At the ML-r2SCAN meta-GGA level, InMg2Sc3 (P4/mmm) shows an ε_2^inter(0.5 eV) of 36.0.
According to ML-r2SCAN meta-GGA, Cu3TeS2 (Imm2) has an ε_2^inter(0.5 eV) of 54.